Machine-learning estimates, not calculations

[ML-predicted r2SCAN+rVV10] Ni2Ge(001) (Pnma) deposited on IrSi(101) (Pnma): work of separation per unit area = 3.61 J/m^2
[ML-predicted r2SCAN+rVV10] YCo5(10-10) (P6/mmm) deposited on Ge2ON2(100) (Cmc21) (remark: this method failed a lab check: work of separation): work of separation per unit area = 3.47 J/m^2
[ML-predicted r2SCAN+rVV10] Ca(001) on BaO(110) (rock salt structure) (remark: this method failed a lab check: a work of adhesion's change between two substrates): interface separation energy = 1.02 J/m^2
[ML-predicted r2SCAN+rVV10] Cs2SnCl6(110) (Fm-3m) deposited on Rb2HgO2(001) (I4/mmm): work of separation per unit area = 0.13 J/m^2
[ML-predicted r2SCAN+rVV10] Ti(0001) (P63/mmc) deposited on LaCu2(10-11) (P6/mmm): work of separation per unit area = 2.91 J/m^2
[ML-predicted r2SCAN+rVV10] Pt3Ge(112) (I4/mcm) deposited on LaSn3(110) (Pm-3m): work of separation per unit area = 2.55 J/m^2
[ML-predicted r2SCAN+rVV10] La2O2Te(102) (I4/mmm) deposited on BaH2(100) (Pnma): work of separation per unit area = 0.86 J/m^2
[ML-predicted r2SCAN+rVV10] RuIn3(001) (P42/mnm) deposited on C(100) (Fd-3m): work of separation per unit area = 1.76 J/m^2